ML estimates for materials that may not exist (not calculations):

Compound & Functional & Remark & Estimated band gap Eg including band-tail states [eV] \\
\hline
a-Mg-Si-Al-O (cation ratio Mg:Si:Al = 60:24:16) & ML-r2SCAN & a learned potential made the glass & 3.94 \\